Surrogate-model predictions (not simulated directly)

[ML-r²SCAN] WIrAl3Ta11 (Cm): ħω_p = 2.85 eV
[ML-r²SCAN] ZrCoP (P4/nmm): ħω_p = 2.25 eV
[ML-r²SCAN] In5B2 (C2/c): unscreened plasma frequency ω_p from the r²SCAN functional = 5.13 eV
[ML-r2SCAN+U] VCr2BaTe8 (Cmmm): ħω_p = 2.25 eV